Machine-learning estimates, not calculations

ML-r2SCAN+rVV10 run on film of MgPd (100) (Pm-3m) on Mg (0001) (P63/mmc) finished: work of interfacial separation = 2.9 J/m²